# Estimates from a network trained on simulations for possibly hypothetical materials

With ML-r²SCAN+rVV10 with HSE06 band edges, we obtain for monolayer BiOCl on Bi(01-12) (remark: this method failed a lab check) a barrier height Φ$_{Bn}$ of -0.22 eV.
Calculations on monolayer GaSe on Ir(111) with ML-r²SCAN+rVV10 with HSE06 band edges (remark: this method failed a lab check) yield a barrier height Φ$_{Bn}$ of 1.01 eV.
Calculations on monolayer PtS2 on 1T-TaS2 with ML-r²SCAN+rVV10 with HSE06 band edges (remark: this method failed a lab check) yield a barrier height Φ$_{Bn}$ of 0.96 eV.
Calculations on ML PtTe$_2$ supported on Co(10$\bar{1}$0) with ML-r²SCAN+rVV10 with HSE06 band edges (remark: this method failed a lab check) yield a barrier height Φ$_{Bn}$ of 0.95 eV.
Calculations on monolayer MoS2 on W(110) with ML-r²SCAN+rVV10 with HSE06 band edges (remark: this method failed a lab check) yield a barrier height Φ$_{Bn}$ of 0.79 eV.
Calculations on ML PtTe$_2$ supported on WSi$_2$(110) with ML-r²SCAN+rVV10 with HSE06 band edges (remark: this method failed a lab check) yield a barrier height Φ$_{Bn}$ of 0.83 eV.
Calculations on ML GaTe supported on Ti$_2$CCl$_2$ with ML-r²SCAN+rVV10 with HSE06 band edges (remark: this method failed a lab check) yield a barrier height Φ$_{Bn}$ of 1.13 eV.
Calculations on ML GaTe supported on Ta(111) with ML-r²SCAN+rVV10 with HSE06 band edges (remark: this method failed a lab check) yield a barrier height Φ$_{Bn}$ of 1.22 eV.
With ML-r²SCAN+rVV10 with HSE06 band edges, we obtain for ML MoS$_2$ supported on Nb(110) (remark: this method failed a lab check) a barrier height Φ$_{Bn}$ of 0.80 eV.
Calculations on ML Bi$_2$Te$_3$ supported on WSi$_2$(110) with ML-r²SCAN+rVV10 with HSE06 band edges (remark: this method failed a lab check) yield a barrier height Φ$_{Bn}$ of -0.69 eV.
Calculations on ML Bi$_2$Se$_3$ supported on As(01$\bar{1}$2) with ML-r²SCAN+rVV10 with HSE06 band edges (remark: this method failed a lab check) yield a barrier height Φ$_{Bn}$ of -0.67 eV.
Calculations on monolayer ZrS3 on Sb(01-12) with ML-r²SCAN+rVV10 with HSE06 band edges (remark: this method failed a lab check) yield a barrier height Φ$_{Bn}$ of 0.12 eV.
With ML-r²SCAN+rVV10 with HSE06 band edges, we obtain for ML PtSe$_2$ supported on Re(10$\bar{1}$0) (remark: this method failed a lab check) a barrier height Φ$_{Bn}$ of 1.52 eV.
With ML-r²SCAN+rVV10 with HSE06 band edges, we obtain for monolayer PtTe2 on Mg(10-10) (remark: this method failed a lab check) a barrier height Φ$_{Bn}$ of 0.81 eV.
Calculations on ML SnO supported on W(100) with ML-r²SCAN+rVV10 with HSE06 band edges (remark: this method failed a lab check) yield a barrier height Φ$_{Bn}$ of 2.01 eV.
With ML-r²SCAN+rVV10 with HSE06 band edges, we obtain for ML PbI$_2$ supported on HfSiS (remark: this method failed a lab check) a barrier height Φ$_{Bn}$ of 0.48 eV.
Calculations on ML HfSe$_2$ supported on Ir(110) with ML-r²SCAN+rVV10 with HSE06 band edges (remark: this method failed a lab check) yield a barrier height Φ$_{Bn}$ of 0.42 eV.
Calculations on ML GaSe supported on V(110) with ML-r²SCAN+rVV10 with HSE06 band edges (remark: this method failed a lab check) yield a barrier height Φ$_{Bn}$ of 1.46 eV.
With ML-r²SCAN+rVV10 with HSE06 band edges, we obtain for ML α-In$_2$Se$_3$ (octahedral In down) supported on Pb(111) (remark: this method failed a lab check) a barrier height Φ$_{Bn}$ of -0.53 eV.
With ML-r²SCAN+rVV10 with HSE06 band edges, we obtain for monolayer MoSSe (S side down) on NbSe2 (remark: this method failed a lab check) a barrier height Φ$_{Bn}$ of 1.18 eV.
With ML-r²SCAN+rVV10 with HSE06 band edges, we obtain for monolayer GaSe on Ru(11-20) (remark: this method failed a lab check) a barrier height Φ$_{Bn}$ of 1.04 eV.
Calculations on monolayer MoS2 on TiS2 with ML-r²SCAN+rVV10 with HSE06 band edges (remark: this method failed a lab check) yield a barrier height Φ$_{Bn}$ of 1.61 eV.
With ML-r²SCAN+rVV10 with HSE06 band edges, we obtain for ML GaSe supported on Ag(100) (remark: this method failed a lab check) a barrier height Φ$_{Bn}$ of 0.60 eV.
Calculations on monolayer SnO on TiSe2 with ML-r²SCAN+rVV10 with HSE06 band edges (remark: this method failed a lab check) yield a barrier height Φ$_{Bn}$ of 3.02 eV.
Calculations on monolayer SnSe2 on Cd(0001) with ML-r²SCAN+rVV10 with HSE06 band edges (remark: this method failed a lab check) yield a barrier height Φ$_{Bn}$ of 0.02 eV.
With ML-r²SCAN+rVV10 with HSE06 band edges, we obtain for ML BiOI supported on PdBi$_2$ (remark: this method failed a lab check) a barrier height Φ$_{Bn}$ of -0.48 eV.
Calculations on monolayer PtS2 on Ni(100) with ML-r²SCAN+rVV10 with HSE06 band edges (remark: this method failed a lab check) yield a barrier height Φ$_{Bn}$ of 1.25 eV.
Calculations on monolayer HfSe2 on Al(110) with ML-r²SCAN+rVV10 with HSE06 band edges (remark: this method failed a lab check) yield a barrier height Φ$_{Bn}$ of 0.20 eV.
With ML-r²SCAN+rVV10 with HSE06 band edges, we obtain for ML MoSSe (S side down) supported on Cu$_3$Au(111) (remark: this method failed a lab check) a barrier height Φ$_{Bn}$ of 0.39 eV.
With ML-r²SCAN+rVV10 with HSE06 band edges, we obtain for ML PtSe$_2$ supported on PdTe$_2$ (remark: this method failed a lab check) a barrier height Φ$_{Bn}$ of 0.75 eV.
With ML-r²SCAN+rVV10 with HSE06 band edges, we obtain for ML SnSe$_2$ supported on Cu(110) (remark: this method failed a lab check) a barrier height Φ$_{Bn}$ of 0.22 eV.
With ML-r²SCAN+rVV10 with HSE06 band edges, we obtain for ML ZrNCl supported on TaSe$_2$ (remark: this method failed a lab check) a barrier height Φ$_{Bn}$ of 0.99 eV.